{"compound": "orthorhombic Rb₂O₂ (rubidium oxide)", "space_group": "Immm", "method": "ML-r2SCAN and r2SCAN+rVV10", "electronic permittivity": 2.6}
{"compound": "Ba3Fe3VSi2O14", "space_group": "P321", "method": "ML-HSE06", "electronic permittivity": 3.6}
{"compound": "monoclinic NbMnPrSrO₆", "space_group": "Pc", "method": "ML-HSE06", "electronic permittivity": 4.4}
{"compound": "tetragonal In₃Sc₅ClF₁₇", "space_group": "P4/mmm", "method": "ML-r²SCAN", "electronic permittivity by r2SCAN": 2.8}
{"compound": "CaGa2O4", "space_group": "P21/m", "method": "ML-r2SCAN and HSE06", "electronic permittivity": 3.4}
{"compound": "monoclinic Ba₂Cu₂NpS₅ (barium copper neptunium sulfide)", "space_group": "C2/m", "method": "ML-r²SCAN", "electronic permittivity": 7.1}
{"compound": "orthorhombic KAsO₃", "space_group": "Pnma", "method": "ML-r²SCAN", "electronic permittivity by r2SCAN": 2.4}
{"compound": "KCu2ScB2O6", "space_group": "P-3", "method": "ML-HSE06", "electronic permittivity": 3.2}